Surrogate-model predictions

crystal, theory, work of separation [J/m²]
tetragonal MnIr(101) on top of cubic Co2MnGa(111), ML-estimated r²SCAN+rVV10, 4.4